Surrogate-model predictions

| formula | theory | remark | W_sep [J/m2] |
|---|---|---|---|
| Fm-3m Co2MnGa(100) on Pnma PtGe(001) | surrogate r²SCAN+rVV10 | - | 3.34 |
| R-3c GaF3(01-12) on R-3c Fe2O3(10-11) | surrogate r²SCAN+rVV10 | - | 1.44 |
| ScPt3(111) (Pm-3m) on a cadmium oxide (100) (Fm-3m) substrate | surrogate r²SCAN+rVV10 | this method failed a lab check: work of separation | 1.86 |
| Ni3Sn4(20-1) (C2/m) on a titanium diboride (10-11) (P6/mmm) substrate | surrogate r²SCAN+rVV10 | - | 2.68 |
| Imma BaAg2(011) on P-421c Pd4Se(110) | surrogate r²SCAN+rVV10 | - | 2.41 |
| Fm-3m Cu(111) on Cmcm ScSi(010) | surrogate r²SCAN+rVV10 | - | 2.5 |
| antimony trisulfide (100) (Pnma) on a SiGe(110) (F-43m) substrate | surrogate r²SCAN+rVV10 | - | 1.01 |
| LiTl(111) (Pm-3m) on an yttrium dihydride (111) (Fm-3m) substrate | surrogate r²SCAN+rVV10 | - | 1.07 |
| scheelite-type YLF(112)–titanium nitride (001) interface | surrogate r²SCAN+rVV10 | this method failed a lab check: a work of adhesion's change between two substrates | 1.02 |
| niobium(110) (Im-3m) on a hafnium pentatelluride (021) (Cmcm) substrate | surrogate r²SCAN+rVV10 | - | 2.15 |
| dititanium nitride (210) (P4_2/mnm) on a Nb2AlC(0001) (P6_3/mmc) substrate | surrogate r²SCAN+rVV10 | - | 4.67 |
| PtSb(10-10) (P6_3/mmc) on a hafnium carbide (100) (Fm-3m) substrate | surrogate r²SCAN+rVV10 | - | 1.11 |
| germanium dioxide (101) (rutile type)–antimony(0001) interface | surrogate r²SCAN+rVV10 | this method failed a lab check: a work of adhesion's change between two substrates | 0.38 |
| P-421m AgYTe2(001) on Cmmm CdUO4(010) | surrogate r²SCAN+rVV10 | - | 0.84 |
| ThRh3(111) (Pm-3m) on a SrMg(100) (Pm-3m) substrate | surrogate r²SCAN+rVV10 | - | 2.7 |
| thorium mononitride (100) (Fm-3m) on a tungsten mononitride (10-10) (P-6m2) substrate | surrogate r²SCAN+rVV10 | - | 2.89 |
| Nb3B4(001) (Immm) on a Te2SO7(010) (Pmn2_1) substrate | surrogate r²SCAN+rVV10 | this method failed a lab check: work of separation | 1 |
| molybdenum phosphide (10-10) (P-6m2) on a xenon(100) (Fm-3m) substrate | surrogate r²SCAN+rVV10 | this method failed a lab check: work of separation | 0.19 |
| Cu6Sn5(001) (C2/c) on a diiridium phosphide (100) (Fm-3m) substrate | surrogate r²SCAN+rVV10 | - | 3.37 |
| SrTl(110) (Pm-3m) on a thallium bromide (110) (Pm-3m) substrate | surrogate r²SCAN+rVV10 | this method failed a lab check: work of separation | 1 |
| thulium(0001) (P6_3/mmc) on a nickel antimonide (10-10) (P6_3/mmc) substrate | surrogate r²SCAN+rVV10 | - | 2.92 |
| berlinite-type aluminum phosphate (10−12)–scandium(0001) interface | surrogate r²SCAN+rVV10 | this method failed a lab check: a work of adhesion's change between two substrates | 2.09 |
| hafnium(10-10) (P6_3/mmc) on an indium fluoride (10-14) (R-3c) substrate | surrogate r²SCAN+rVV10 | this method failed a lab check: work of separation | 4.01 |
| YbPd(110) (Pm-3m) on a Ba2ZnAs2(110) (Ibam) substrate | surrogate r²SCAN+rVV10 | this method failed a lab check: work of separation | 0.95 |